These calculated values have been blurred a little, so none is exact

1. Al2O3 in C2/m, In migration by the vacancy mechanism, θ-phase, on Al's site, paired with a vacancy of Al, charge -3: approximate DFT-HSE06 E_m along [0 1 0] 2 eV